# A fitted model's guesses for real and hypothetical materials (not calculations)

Task: estimate the ML-r2SCAN meta-GGA result for amorphous Ta-doped SiO₂ (2 cation % Ta) (remark: a learned potential made the glass).
Answer: estimated Eg including tail states 5.14 eV

Q: What does ML-r2SCAN+D3 give for amorphous germanium-arsenic (7 at.% Ge and 93 at.% As) (remark: a learned potential made the glass)?
A: The estimated band gap excluding tail states is 1.40 eV.

Q: What does ML-r2SCAN meta-GGA give for amorphous Al49Si47Y4 oxynitride with 17% N (remark: a learned potential made the glass)?
A: The estimated Eg including tail states is 3.68 eV.

Task: estimate the ML-r2SCAN+D3 result for amorphous arsenic-selenium-sulfur (23 at.% As, 28 at.% Se and 49 at.% S) (remark: a learned potential made the glass).
Answer: estimated band gap excluding tail states 1.91 eV

Q: What does ML-HSE06 hybrid DFT give for a-Si-Sr-Ti-O (cation ratio Si:Sr:Ti = 54:27:19) (remark: a learned potential made the glass)?
A: The estimated Eg including tail states is 4.63 eV.

Task: estimate the ML-r2SCAN+D3 result for amorphous germanium-tellurium-selenium (32 at.% Ge, 28 at.% Te and 40 at.% Se) (remark: a learned potential made the glass).
Answer: estimated band gap excluding tail states 1.23 eV

Q: What does ML-HSE06 hybrid DFT give for a-Si₃₀.₃Al₈.₁O₃₉.₄N₂₂.₂ (remark: a learned potential made the glass)?
A: The estimated Eg including tail states is 4.71 eV.

Task: estimate the ML-r2SCAN+D3 result for amorphous silicon-arsenic-tellurium-selenium (7 at.% Si, 48 at.% As, 31 at.% Te and 14 at.% Se) (remark: a learned potential made the glass).
Answer: estimated band gap excluding tail states 1.25 eV

Q: What does ML-HSE06 hybrid DFT give for amorphous Si63La24Ti13 oxide (remark: a learned potential made the glass)?
A: The estimated Eg including tail states is 4.90 eV.

Task: estimate the ML-HSE06 hybrid DFT result for a-Si-Y-O (cation ratio Si:Y = 70:30) (remark: a learned potential made the glass).
Answer: estimated Eg including tail states 5.84 eV

Q: What does ML-r2SCAN meta-GGA give for a-Si₂₃.₉Al₁₄O₄₈.₄N₁₃.₇ (remark: a learned potential made the glass)?
A: The estimated Eg including tail states is 3.81 eV.

Q: What does ML-r2SCAN meta-GGA give for amorphous La47Sb42Ta11 oxynitride with 12% N (remark: a learned potential made the glass)?
A: The estimated Eg including tail states is 2.88 eV.